Properties predicted by machine learning.

ML-DD-RSH-CAM run on tetragonal barium tin phosphide (BaSn2P2) (P42mc, no. 105), vacancy on the phosphorus sublattice (remark: further charges may be stable) finished: (0/1+) CTL above the VBM = 0.59 eV
ML-r²SCAN with HSE06 band edges run on BaNiO3 (P63/mmc), I on O's site, in the growth that favours it most (remark: further charges may be stable) finished: defect formation energy E^f for a mid-gap Fermi level = 3.30 eV
ML-r2SCAN meta-GGA run on silicon yttrium titanium oxynitride glass (Y/(Si+Y+Ti) = 0.12, Ti/(Si+Y+Ti) = 0.07, N/(N+O) = 0.3) (remark: a learned potential made the glass) finished: formation energy = -2.39 eV per atom
ML-r2SCAN meta-GGA run on NiSb/3C-SiC (110) interface finished: specific interface energy γ_i = 2.17 J/m2
ML-r2SCAN meta-GGA run on LaPb3/ZnO (0001) interface finished: specific interface energy γ_i = -1.85 J/m2
ML-r²SCAN+rVV10 run on amorphous Ga44La34In22 oxide (remark: a learned potential made the glass) finished: E-modulus = 92 GPa
ML-r²SCAN+rVV10 with HSE06 band edges run on orthorhombic Cu2SiTe3 (Cmc21, no. 36), copper on the silicon site, in the growth environment that most promotes this defect (remark: further charges may be stable) finished: defect formation energy E^f for a mid-gap Fermi level = 0.42 eV
ML-r2SCAN meta-GGA run on monoclinic intermetallic Y3Ag2Zn2 (C2/m, no. 12) finished: predicted E_g = 0.00 eV
ML-r2SCAN meta-GGA run on Co/diamond (111) interface finished: specific interface energy γ_i = 4.11 J/m2
ML-r2SCAN meta-GGA run on tetragonal calcium copper chromium nitride (CaCuCrN) (P4/nmm, no. 129) finished: B_0 = 87 GPa
ML-r2SCAN meta-GGA run on Pd (Fm-3m), dilute Pt solute finished: E_sol relative to the pure solute element = -0.10 eV
ML-r2SCAN meta-GGA run on KNdTl2Sb2O6 (P-3m1) finished: effective mass (holes) = 1.47 m_e